* monolayer α-In2Se3 (tetrahedral In down) on As(01-12): ML-r²SCAN+rVV10 energy per unit area to separate the interface into unrelaxed slabs 0.28 J m-2
* monolayer TiS3 on Ir(111): ML-r²SCAN+rVV10 energy per unit area to separate the interface into unrelaxed slabs 2.11 J m-2